Within ML-r2SCAN+rVV10, CoPS3 in bilayer form (remark: this method failed a lab check) is found to have a W_sep of 0.294 J m-2.
Within ML-r2SCAN+rVV10, TiNi2Te2 in bilayer form (remark: this method failed a lab check) is found to have a W_sep of 0.380 J m-2.
Within ML-r2SCAN+rVV10, CaMgP2Se6 in bilayer form (remark: this method failed a lab check) is found to have a W_sep of 0.222 J m-2.
Within ML-r2SCAN+rVV10, bilayer SiTa2Te4 (remark: this method failed a lab check) is found to have a W_sep of 0.340 J m-2.
NbOsTe4 in bilayer form was studied in ML-r2SCAN+rVV10 (remark: this method failed a lab check), where its W_sep equals 0.374 J m-2.
AuSe in bilayer form was studied in ML-r2SCAN+rVV10 (remark: this method failed a lab check), where its W_sep equals 0.400 J m-2.
V2NS2 in bilayer form was studied in ML-r2SCAN+rVV10 (remark: this method failed a lab check), where its W_sep equals 0.373 J m-2.
the CuBiP2Se6 bilayer (space group No. 148) was studied in ML-r2SCAN+rVV10 (remark: this method failed a lab check), where its W_sep equals 0.271 J m-2.
BiBr3 in bilayer form was studied in ML-r2SCAN+rVV10 (remark: this method failed a lab check), where its W_sep equals 0.179 J m-2.
Within ML-r2SCAN+rVV10, VSe2Br2 in bilayer form (remark: this method failed a lab check) is found to have a W_sep of 0.229 J m-2.
Nb3TeI7 in bilayer form was studied in ML-r2SCAN+rVV10 (remark: this method failed a lab check), where its W_sep equals 0.259 J m-2.
Within ML-r2SCAN+rVV10, bilayer CrTe2 (remark: this method failed a lab check) is found to have a W_sep of 0.509 J m-2.
bilayer LuSI was studied in ML-r2SCAN+rVV10 (remark: this method failed a lab check), where its W_sep equals 0.221 J m-2.
MoCu2S4 in bilayer form was studied in ML-r2SCAN+rVV10 (remark: this method failed a lab check), where its W_sep equals 0.282 J m-2.
bilayer MgIn2Se4 was studied in ML-r2SCAN+rVV10 (remark: this method failed a lab check), where its W_sep equals 0.256 J m-2.
ZnCl2(H2O)2 in bilayer form was studied in ML-r2SCAN+rVV10 (remark: this method failed a lab check), where its W_sep equals 0.391 J m-2.